Rough figures, taken from calculations and perturbed at random

A vacancy of O next to a vacancy of O in rhombohedral LaAlO3 (space group R-3c) was studied in approximate DFT-HSE06, where its binding energy for neutral defects (energy cost of separating the pair) equals 0.71 eV.
Within approximate DFT-HSE06, the Y_Hf–S_O center in monoclinic HfO2 (remark: S_O–Y_Hf(+7) may not be converged; S_O(+8) may not be converged; a level of S_O–Y_Hf may be missing) is found to have a binding energy for (S_O–Y_Hf)[7+] formed from S_O[8+] + Y_Hf[1−] (energy cost of separating the pair) of 2.04 eV.